crystal, symmetry, functional, plasma frequency [eV]
Pd3GaSn, P21/m, ML-r2SCAN, 5.22